Machine-learning estimates for materials that may not exist:

## junction between InxGa1−xAs (x = 0.375) and In0.4375Al0.3125Ga0.25P grown on GaAs(001)
ML-HSE06 with spin–orbit coupling results
remark: this method failed a lab check
VBM of In0.375Ga0.625As relative to In0.4375Al0.3125Ga0.25P: 0.80 eV

## In0.0625Al0.0625Ga0.875P/Zn0.4375Cd0.1875Mg0.375S0.625Se0.375 on GaAs(110)
ML-HSE06 with spin–orbit coupling results
remark: this method failed a lab check
VBM of In0.0625Al0.0625Ga0.875P relative to Zn0.4375Cd0.1875Mg0.375S0.625Se0.375: 1.22 eV